Calculated results with some random noise added

When mobile interstitial Cl in charge state -1 in Sc2O3 (bixbyite) is calculated with approximate HSE06 (remark: In r2SCAN a form with the displaced host atom further from the guest, or the host further rearranged, lies up to 0.6 eV below the lowest compact form), the kinetic barrier to long-range diffusion (in all three dimensions) is 1.99 eV.
We ran approximate r2SCAN on interstitial vanadium diffusion in germanium(IV) oxide (space group P4₂/mnm) (rutile, q=+3, unpaired electrons: 2) and found that its migration barrier height along [0 0 1] is 0.74 eV.
When Pd_i with charge 0 in BN (space group F-43m) (zinc-blende) is calculated with approximate r2SCAN, the migration barrier (in all three dimensions) is 1.81 eV.
When He on interstitial sites with charge 0 in Ge (diamond-cubic) is calculated with approximate r2SCAN, the energy barrier for diffusion (excluding formation) (in all three dimensions) is 0.89 eV.